Machine-learning estimates, not calculations

Pnma Ni3B(011) on Cmcm CrB(010) by ML-r2SCAN+rVV10 -> work of separation (WoS) 4.74 J/m2
cubic SrTiO3(110) on cubic Rb3AuO(110) by ML-r2SCAN+rVV10 -> work of separation (WoS) 0.57 J/m2
trigonal CaO2H2(0001) on cubic Li2O(111) by ML-r2SCAN+rVV10 -> work of separation (WoS) 0.5 J/m2
cubic Ti3AlN(111) on tetragonal In(101) by ML-r2SCAN+rVV10 -> work of separation (WoS) 2.33 J/m2
P63/mmc Ho(0001) on C2/m NbSb2(10-1) by ML-r2SCAN+rVV10 -> work of separation (WoS) 2.51 J/m2
cubic Fe3Si(110) on orthorhombic Au2O3(110) by ML-r2SCAN+rVV10 (remark: this method failed a lab check: work of separation) -> work of separation (WoS) 4.9 J/m2
hexagonal TiSe(10-10) on orthorhombic Hf3AlN(010) by ML-r2SCAN+rVV10 -> work of separation (WoS) 2.41 J/m2
P4/mmm CoPt(100) on Pm-3m NdZn(110) by ML-r2SCAN+rVV10 -> work of separation (WoS) 3.97 J/m2
Cmcm CaAg(010) on Pmn21 AgCu2PS4(010) by ML-r2SCAN+rVV10 (remark: this method failed a lab check: work of separation) -> work of separation (WoS) 1.73 J/m2
cubic GeTe(111) on hexagonal ZnS(10-10) [4H polytype] by ML-r2SCAN+rVV10 -> work of separation (WoS) 0.45 J/m2
Pnma IrGe(101) on P42/mnm MoO2(001) by ML-r2SCAN+rVV10 -> work of separation (WoS) 1.5 J/m2
cubic TiCoSb(110) on orthorhombic Sc2Te3(001) by ML-r2SCAN+rVV10 -> work of separation (WoS) 1.99 J/m2